Estimates, from a fitted model

Columns: ML-estimated volume per atom [Å³ per atom]; ML-estimated heat of formation [eV/atom]; ML-estimated thermal conductivity [W m⁻¹ K⁻¹]
KP4IO6 is 18.2 -1.85 3.06
Rb3EuV2S8 is 28 -1.36 0.96
ZrSe4I6 is 36 -0.50 0.68
CrBa3SbO3 is 23 -2.32 1.62
La3FeO is 25 -1.20 3.57
KYbSiO3F2 is 13.9 -3.50 3.16
Cs2SnP2 is 37 -0.52 1.08
Sb4Se9I8 is 34 -0.16 0.61
Na3BiCl6 is 26 -1.60 0.61
ordered LaTe1.75S0.25 is 30 -1.59 14.0
Sc3InS6 is 21 -1.81 2.46
TePC3I3F9 is 21 -1.33 1.03
AlH7SeCl4O2 is 16.0 -1.08 1.05
Ce5Si3.92O0.08 is 26 -0.80 1.30
Sb3Se4 (Pnma) is 27 -0.26 0.95
Er5Br9O2 is 26 -2.54 1.09
Na4PbS4 is 24 -0.96 1.00
SbHgO2Br is 20 -0.99 0.91
HoSeF is 21 -3.13 3.88
Eu8Co7O21 is 11.2 -2.48 5.1
Hg4C2Na4F5 is 16.9 -1.40 2.86
BSCl is 23 -0.72 4.53
LaNaS2O6 is 13.8 -2.29 1.97
DyNbAs is 20 -1.00 9.7
BaCo(SbO4)(OH) is 12.6 -1.92 2.14
K9C6O3I is 24 -0.89 1.34
Cu2C(NCl)2 is 17.3 -0.09 1.40
Cs2GePdSe4 is 34 -0.85 0.70
MnH10Ti3CaCl2O2 is 11.1 -1.04 2.17
KI3 (potassium triiodide) (Pnma) is 43 -0.84 0.51
Fe2Sb3H12P3O12 is 11.5 -1.20 1.37
K2HfS3 is 28 -1.73 1.62